| formula | space group | theory | remark | result |
|---|---|---|---|---|
| PaOIF | R3m | ML-HSE06 | - | predicted band gap 1.46 eV |
| H26C30N5 | I4/mmm | ML-r²SCAN+rVV10 | - | shear modulus 7.9 GPa |
| Ti7Ta5C9 | Cm | ML-r2SCAN | - | plasma frequency 3.01 eV |
| In0.6875Ga0.3125As0.625P0.375/Ga0.25In0.75P heterostructure on GaAs(001) | - | ML-HSE06+SOC | this method failed a lab check | hole barrier from the first layer into the second 0.42 eV |